Predictions of a model fitted to DFT.

Ag3MnF8 (silver manganese fluoride) [#148] was studied in ML-r²SCAN+U, where its net magnetization equals 0.141 T.
Within ML-r²SCAN+rVV10, gadolinium diiodide [#164] is found to have a net magnetization of 0.002 T.